Surrogate-model predictions

formula & symmetry & case & functional & remark & result \\
\hline
monoclinic HfO2 & - & complex of P on the O site and Zr on the Hf site & ML-predicted DFT-HSE06 & shallow levels aren't counted & (3+/5+) charge transition level above the VBM 1.91 eV \\
4H-SiC & P63mc & Ga on Si's site next to vanadium (V, which isn't a vacancy) on Si's site & ML-predicted DFT-HSE06 & shallow levels aren't counted & (-/0) charge transition level above the VBM 1.57 eV \\
ZnSe & - & complex of Ti on the Zn site and a H interstitial & estimated DFT-HSE06 & shallow levels aren't counted & (2+/3+) charge transition level above the VBM 0.53 eV \\
bixbyite In2O3 & - & complex of Mo on the In site and Mo on the In site & ML-DFT-HSE06 & shallow levels aren't counted & (4+/5+) charge transition level above the VBM 0.84 eV \\
θ-Al2O3 & C2/m & Fe on Al's site next to interstitial N & ML-DFT-HSE06 & shallow levels aren't counted & (2-/-) charge transition level above the VBM 4.77 eV \\
α-quartz SiO2 & P3221 & As on Si's site next to interstitial Na & surrogate DFT-HSE06 & shallow levels aren't counted & (2-/0) charge transition level above the VBM 7.19 eV \\
beta-Ga2O3 & C2/m, monoclinic & complex of Na on the Ga site and a vacant O site & ML-predicted DFT-HSE06 & shallow levels aren't counted & (0/+) charge transition level above the VBM 0.76 eV \\